Approximate values from a learned model:

When a-ZrO<sub>2</sub> covered by crystalline V<sub>3</sub>WN<sub>4</sub> is calculated with ML-r²SCAN (remark: a learned potential made the glass), the work of separation with slabs frozen at the interface geometry is 2.1 J/m2. When a-HfO<sub>2</sub> covered by Sb<sub>3</sub>Hf, with 2 O/nm² at the interface is calculated with ML-r²SCAN (remark: a learned potential made the glass), the work of separation with slabs frozen at the interface geometry is 2.3 J/m2. We ran ML-r²SCAN on Zr3Ta on amorphous SiO2 (remark: a learned potential made the glass) and found that its work of separation with slabs frozen at the interface geometry is 3.2 J/m2. We ran ML-r²SCAN on a-ZrO<sub>2</sub> covered by crystalline MoC, with 2 O/nm² at the interface (remark: a learned potential made the glass) and found that its work of separation with slabs frozen at the interface geometry is 3.1 J/m2. When a-ZrO<sub>2</sub> covered by largely disordered IrSc is calculated with ML-r²SCAN (remark: a learned potential made the glass), the work of separation with slabs frozen at the interface geometry is 4.8 J/m2. We ran ML-r²SCAN on a-Al<sub>2</sub>O<sub>3</sub> covered by Hf<sub>3</sub>Lu (remark: a learned potential made the glass) and found that its work of separation with slabs frozen at the interface geometry is 3.9 J/m2. We ran ML-r²SCAN on a-SiO<sub>2</sub> covered by Sb<sub>3</sub>V (remark: a learned potential made the glass) and found that its work of separation with slabs frozen at the interface geometry is 0.0 J/m2. We ran ML-r²SCAN on crystalline RhW on amorphous ZrO2 (remark: a learned potential made the glass) and found that its work of separation with slabs frozen at the interface geometry is 2.9 J/m2. We ran ML-r²SCAN on a-ZrO<sub>2</sub> covered by MoSc, with 4.5 O/nm² at the interface (remark: a learned potential made the glass) and found that its work of separation with slabs frozen at the interface geometry is 4.3 J/m2. We ran ML-r²SCAN on a-ZrO<sub>2</sub> covered by Al<sub>3</sub>Co (remark: a learned potential made the glass) and found that its work of separation with slabs frozen at the interface geometry is 1.9 J/m2. We ran ML-r²SCAN on a-ZrO<sub>2</sub> covered by ZrSi<sub>3</sub>, with 4.5 O/nm² at the interface (remark: a learned potential made the glass) and found that its work of separation with slabs frozen at the interface geometry is 3.3 J/m2. When BaMg on amorphous HfO2 is calculated with ML-r²SCAN (remark: a learned potential made the glass), the work of separation with slabs frozen at the interface geometry is 2.3 J/m2. When a-ZrO<sub>2</sub> covered by Ru<sub>3</sub>Sr, with 4.5 O/nm² at the interface is calculated with ML-r²SCAN (remark: a learned potential made the glass), the work of separation with slabs frozen at the interface geometry is 2.9 J/m2. We ran ML-r²SCAN on AuCo on amorphous Al2O3 with 2 O/nm² between them (remark: a learned potential made the glass) and found that its work of separation with slabs frozen at the interface geometry is 1.4 J/m2. When CoSi3 on amorphous SiO2 is calculated with ML-r²SCAN (remark: a learned potential made the glass), the work of separation with slabs frozen at the interface geometry is 0.5 J/m2. We ran ML-r²SCAN on a-ZrO<sub>2</sub> covered by crystalline Ti<sub>3</sub>MoC<sub>4</sub> (remark: a learned potential made the glass) and found that its work of separation with slabs frozen at the interface geometry is 1.5 J/m2. When a-Al<sub>2</sub>O<sub>3</sub> covered by crystalline MoTi, with 7 O/nm² at the interface is calculated with ML-r²SCAN (remark: a learned potential made the glass), the work of separation with slabs frozen at the interface geometry is 2.4 J/m2. When a-HfSiO<sub>4</sub> covered by NOs is calculated with ML-r²SCAN (remark: a learned potential made the glass), the work of separation with slabs frozen at the interface geometry is 1.1 J/m2. When a-HfO<sub>2</sub> covered by TiOs is calculated with ML-r²SCAN (remark: a learned potential made the glass), the work of separation with slabs frozen at the interface geometry is 3.5 J/m2. When a-HfO<sub>2</sub> covered by NbPt, with 7 O/nm² at the interface is calculated with ML-r²SCAN (remark: a learned potential made the glass), the work of separation with slabs frozen at the interface geometry is 3.5 J/m2. When a-SiO<sub>2</sub> covered by BiSi<sub>3</sub> is calculated with ML-r²SCAN (remark: a learned potential made the glass), the work of separation with slabs frozen at the interface geometry is 0.3 J/m2. We ran ML-r²SCAN on a-SiO<sub>2</sub> covered by Re<sub>3</sub>Lu (remark: a learned potential made the glass) and found that its work of separation with slabs frozen at the interface geometry is 2.3 J/m2. When a-ZrO<sub>2</sub> covered by Pb<sub>3</sub>Ta is calculated with ML-r²SCAN (remark: a learned potential made the glass), the work of separation with slabs frozen at the interface geometry is 0.4 J/m2. When a-HfO<sub>2</sub> covered by NbLu is calculated with ML-r²SCAN (remark: a learned potential made the glass), the work of separation with slabs frozen at the interface geometry is 3.7 J/m2.